# Output of a DFT surrogate for real and hypothetical materials

Y2As4O13 (C2221)
functional: ML-r²SCAN
hole Frohlich coupling: 9

Tl2SiSb2S6 (C2)
functional: ML-r2SCAN+rVV10 and r2SCAN
hole Frohlich coupling: 2.5

HfTl5InO5 (P-1)
functional: ML-r2SCAN+rVV10 and r2SCAN
hole Frohlich coupling: 1.6

Hf6In2W3O24 (P31c)
functional: ML-r²SCAN
hole Frohlich coupling: 6

TlOF (R-3m)
functional: ML-r²SCAN
hole Frohlich coupling: 5

Mg5Zn5Te3Se5S2 (P21/c)
functional: ML-r2SCAN+rVV10 and r2SCAN
hole Frohlich coupling: 1.4

YSbSe3 (P21/m)
functional: ML-r2SCAN+rVV10 and r2SCAN
hole Frohlich coupling: 1.3

MgZnCdNiC4O12 (C2/m)
functional: ML-r²SCAN
hole Frohlich coupling: 6

Lu2CdSe4 (Fd-3m)
functional: ML-r2SCAN+rVV10 and r2SCAN
hole Frohlich coupling: 1.5

Mg5ZnS6 (C2/m)
functional: ML-r²SCAN
hole Frohlich coupling: 2.4

Sr3Ge6O9F4 (P3)
functional: ML-r²SCAN
hole Frohlich coupling: 7

Ba2ZnTeSe5 (Cmc21)
functional: ML-r2SCAN+rVV10 and r2SCAN
hole Frohlich coupling: 1.8